Predictions of a model fitted to DFT for possibly hypothetical materials.

At the ML-DFT (r2SCAN) level, osmium ditelluride (100) (Pa-3, No. 205) shows an adsorption energy of H2O by r2SCAN of -0.65 eV.